compound, functional, n-type Schottky barrier height [eV]
K (110) in contact with polar orthorhombic hafnia-type HfO2 (110), ML-r2SCAN+rVV10 with HSE06 band edges, 1.58
Pd (001) in contact with ZnF2 (110), ML-r2SCAN+rVV10 with HSE06 band edges, 1.85
In(101) on PbF2(110) (fluorite structure), ML-r2SCAN+rVV10 with HSE06 band edges, 1.96
Sb(0001) on BaF2(110) (fluorite structure), ML-r2SCAN+rVV10 with HSE06 band edges, 4.93
TiN (001) in contact with BeAl2O4 (100), ML-r2SCAN+rVV10 with HSE06 band edges, 4.29
Cr (110) in contact with YF3 (001), ML-r2SCAN+rVV10 with HSE06 band edges, 3.56
Co (0001) in contact with SrF2 (111), ML-r2SCAN+rVV10 with HSE06 band edges, 3.45
Sn(100) on Al2SiO5(001) (andalusite structure), ML-r2SCAN+rVV10 with HSE06 band edges, 3.49
W (110) in contact with BaSO4 (001), ML-r2SCAN+rVV10 with HSE06 band edges, 3.62
Al (001) in contact with Sr-terminated SrHfO3 (101), ML-r2SCAN+rVV10 with HSE06 band edges, 1.47
CoAl (110) in contact with LiGaO2 (010), ML-r2SCAN+rVV10 with HSE06 band edges, 1.30
RuAl (110) in contact with Ti-terminated PbTiO3 (100), ML-r2SCAN+rVV10 with HSE06 band edges, 0.73
CoAl (110) in contact with Ta2O5 (111), ML-r2SCAN+rVV10 with HSE06 band edges, 0.94
Be (0001) in contact with ThO2 (111), ML-r2SCAN+rVV10 with HSE06 band edges, 2.68
Cu(001) on PbF2(111) (fluorite structure), ML-r2SCAN+rVV10 with HSE06 band edges, 2.16
CuAu (101) in contact with ZnF2 (110), ML-r2SCAN+rVV10 with HSE06 band edges, 1.47